ML-r2SCAN meta-GGA gives Hf₃Zr₃ZnSn₂ [P6̄2m] a bare plasma frequency ω_pl of 3.11 eV.
ML-r2SCAN+rVV10 with HSE06 band edges gives tetragonal AlInAs₂(100) [zincblende (110)] on top of tetragonal SrMoO₄(112) a valence band step from SrMoO₄ to AlInAs₂ of 3.95 eV.
an ML model of a learned potential predicts that a-Ge₀.₁₁As₀.₂Se₀.₄S₀.₂₉ has a density of 3.51 g/cm³.
ML-r2SCAN+rVV10 gives a-Ba₀.₆₂Hf₀.₂₉Ti₀.₀₉O₁.₃₈ (remark: a learned potential made the glass) a formation energy per atom (E_form) of -3.35 eV per atom.
ML-r2SCAN+rVV10 with HSE06 band edges predicts that tetragonal BaTiO₃(100) on top of antiferroelectric PbZrO₃(100) has a valence band step from PbZrO₃ to BaTiO₃ of -1.19 eV.
ML-DFT (PBEsol) gives SrCa₂GaO [P4/mmm] a ΔE_f of -1.36 eV per atom.
ML-r2SCAN meta-GGA predicts that NiMoO₄ [C2/m] has an estimated band gap of 2.31 eV.
ML-r2SCAN meta-GGA predicts that the (11-20) surface of Sc4AgGeMg2 [R-3m] has a specific surface energy of 1.17 J/m^2.
ML-r2SCAN+rVV10 gives the cubic ScPtSb(100)/orthorhombic Ag₃PS₄(100) interface (remark: this method failed a lab check) a W_sep of 1.18 J/m^2.
ML-r2SCAN+rVV10 gives Fm-3m Pb(100) on P-3m1 HfS2(0001) (remark: this method failed a lab check) a W_sep of 0.45 J/m^2.
ML-r2SCAN meta-GGA predicts that RbMgInF₆ [Imma] has an estimated band gap of 5.57 eV.
ML-r2SCAN+D3 predicts that a-Si₀.₁₃Se₀.₈₇ (remark: a learned potential made the glass) has an estimated band gap E_g excluding band-tail states of 1.79 eV.